Surrogate-model predictions

KF(100) with an A15 W(100) overlayer by ML-predicted r2SCAN+rVV10 (remark: this method failed a lab check: work of separation) → interfacial work of separation 0.78 J/m2
SrAgP(0001) with a Nb$_{3}$Te(111) overlayer by ML-predicted r2SCAN+rVV10 (remark: this method failed a lab check: work of separation) → interfacial work of separation 2.51 J/m2
Pb$_{3}$O$_{4}$(110) with a LaPb$_{3}$(111) overlayer by ML-predicted r2SCAN+rVV10 (remark: this method failed a lab check: work of separation) → interfacial work of separation 1.3 J/m2
LaCuO$_{3}$(11-20) with a ZrW$_{2}$(110) overlayer by ML-predicted r2SCAN+rVV10 → interfacial work of separation 6 J/m2
Y(0001)/MoB$_{2}$(01−12) (rhombohedral MoB$_{2}$ type) by ML-predicted r2SCAN+rVV10 (remark: this method has passed no lab check, and failed one on pairs that react) → interfacial work of separation 3.59 J/m2
Fm-3m Cu(111) on Pm-3n Nb3Te(100) by ML-predicted r2SCAN+rVV10 → interfacial work of separation 3.03 J/m2
Nb$_{3}$Si$_{2}$(111) with a NdHg(100) overlayer by ML-predicted r2SCAN+rVV10 → interfacial work of separation 2.93 J/m2
B(01-12) with a ScSi(001) overlayer by ML-predicted r2SCAN+rVV10 (remark: this method failed a lab check: work of separation) → interfacial work of separation 3.04 J/m2
AgAlS$_{2}$(101) with a Ba$_{2}$ZnN$_{2}$(001) overlayer by ML-predicted r2SCAN+rVV10 → interfacial work of separation 1.02 J/m2
HfO$_{2}$(001) (Pbca) with a K$_{2}$SnCl$_{6}$(100) overlayer by ML-predicted r2SCAN+rVV10 → interfacial work of separation 0.54 J/m2
Pm-3m ZrRh3(100) on Pnma SrSnO3(001) by ML-predicted r2SCAN+rVV10 (remark: this method failed a lab check: work of separation) → interfacial work of separation 2.74 J/m2
P63/mmc Sr(0001) on I-4 Ni3P(101) by ML-predicted r2SCAN+rVV10 → interfacial work of separation 2.2 J/m2
Nb$_{3}$Te$_{4}$(10-10) with a PdCu$_{3}$(100) overlayer by ML-predicted r2SCAN+rVV10 → interfacial work of separation 1.79 J/m2
Im-3m W(100) on P63mc ZnO(10-10) by ML-predicted r2SCAN+rVV10 (remark: this method failed a lab check: work of separation) → interfacial work of separation 2.74 J/m2
ZrGe$_{2}$(010) with a Zr(10-10) overlayer by ML-predicted r2SCAN+rVV10 → interfacial work of separation 3.96 J/m2
AgI(111)B with a TaIr$_{3}$(111) overlayer by ML-predicted r2SCAN+rVV10 (remark: this method failed a lab check: work of separation) → interfacial work of separation 1.45 J/m2
P63/mmc PtSn(10-10) on Pnma Sr2Sn(001) by ML-predicted r2SCAN+rVV10 (remark: this method failed a lab check: work of separation) → interfacial work of separation 1.56 J/m2
BiOF(001) with a NiSb(10-10) overlayer by ML-predicted r2SCAN+rVV10 (remark: this method failed a lab check: work of separation) → interfacial work of separation 0.25 J/m2
Co(0001)/PtSi(111) (MnP type) by ML-predicted r2SCAN+rVV10 (remark: this method has passed no lab check, and failed one on pairs that react) → interfacial work of separation 3.29 J/m2
P-31m Ta2N(10-10) on I4/mmm Pa(101) by ML-predicted r2SCAN+rVV10 → interfacial work of separation 4.63 J/m2
DyCl$_{3}$(001) with a ScSb(100) overlayer by ML-predicted r2SCAN+rVV10 (remark: this method failed a lab check: work of separation) → interfacial work of separation 0.27 J/m2
Li(110)/KTaO$_{3}$(110) (cubic perovskite type) by ML-predicted r2SCAN+rVV10 (remark: this method failed a lab check: a work of adhesion's change between two substrates) → interfacial work of separation 1.44 J/m2
Au(001)/C-terminated W$_{2}$C(110) (ζ-Fe2N type) by ML-predicted r2SCAN+rVV10 (remark: this method has passed no lab check, and failed one on pairs that react) → interfacial work of separation 2.55 J/m2
TeO$_{2}$(101) with a ThP(100) overlayer by ML-predicted r2SCAN+rVV10 (remark: this method failed a lab check: work of separation) → interfacial work of separation 2.12 J/m2